ML estimates (not simulated directly):

BaScBS4 (P2_1/m)
functional: ML-r2SCAN meta-GGA
lattice contribution to the thermal conductivity at 300 K (directional average, single isotope per element, r2SCAN + BTE): 1.55 W/mK

Ba7Zr7SiGeSO21 (P-1)
functional: ML-r2SCAN+rVV10
lattice contribution to the thermal conductivity at 300 K (directional average, single isotope per element, r2SCAN + BTE): 2.28 W/mK

BaCa2Bi2 (P-3m1), at 300 K
functional: ML-r2SCAN+rVV10
kL (no isotope scattering): 3.13 W/mK

Ba3HfMn3Zn2O11 (C2/c), T = 300 K
functional: ML-r2SCAN meta-GGA
kL (no isotope scattering): 2.62 W/mK

ordered Ba0.8Ca0.2Te (I4/mmm), T = 300 K
functional: ML-r2SCAN+rVV10
kL (no isotope scattering): 4.2 W/mK

Cs2TiTe2S (C2/m), temperature: 300
functional: ML-r2SCAN+rVV10
lattice contribution to the thermal conductivity at 300 K (directional average, single isotope per element, r2SCAN + BTE): 0.41 W/mK

TiHg6Pd2F24 (P-1), T = 300 K
functional: ML-r2SCAN meta-GGA
kL (no isotope scattering): 0.86 W/mK

Na4YPu3S8 (R-3m)
functional: ML-r2SCAN+rVV10
lattice contribution to the thermal conductivity at 300 K (directional average, single isotope per element, r2SCAN + BTE): 3.00 W/mK

AuAl3N4 (Cm), T = 300 K
functional: ML-r2SCAN meta-GGA
kL (no isotope scattering): 44 W/mK

K3GdF6 (P21/c), at 300 K
functional: ML-r2SCAN meta-GGA
kL (no isotope scattering): 0.73 W/mK

CaZnIn8Te2P8 (P-1)
functional: ML-r2SCAN meta-GGA
lattice contribution to the thermal conductivity at 300 K (directional average, single isotope per element, r2SCAN + BTE): 5.3 W/mK

MgBe2O3 (Imm2), temperature: 300
functional: ML-r2SCAN meta-GGA
lattice contribution to the thermal conductivity at 300 K (directional average, single isotope per element, r2SCAN + BTE): 52 W/mK

KTlRu2O4 (C2/c), at 300 K
functional: ML-r2SCAN meta-GGA
kL (no isotope scattering): 4.4 W/mK

RaSrCuO3 (C2/m), T = 300 K
functional: ML-r2SCAN meta-GGA
kL (no isotope scattering): 4.5 W/mK

Ac4AlB3Se3S9 (C2/m), T = 300 K
functional: ML-r2SCAN meta-GGA
kL (no isotope scattering): 1.07 W/mK

Os3Al2Ge2Sc (P-4n2), temperature: 300
functional: ML-r2SCAN meta-GGA
lattice contribution to the thermal conductivity at 300 K (directional average, single isotope per element, r2SCAN + BTE): 2.17 W/mK